{"formula": "titanium rhodium bismuth antimonide Ti2Rh2BiSb", "sg": "Pm", "xc": "ML-r2SCAN meta-GGA", "estimated band gap [eV]": 0.94}
{"formula": "Ni2ZnGa intermetallic", "sg": "Cm", "xc": "ML-r2SCAN meta-GGA", "estimated band gap [eV]": 0.00}
{"formula": "strontium chromium ruthenium oxide SrCrRuO6", "sg": "P-1", "xc": "ML-r2SCAN meta-GGA", "estimated band gap [eV]": 0.53}
{"formula": "Ba8As5F", "sg": "Cmmm", "xc": "ML-r2SCAN+rVV10", "estimated band gap [eV]": 0.89}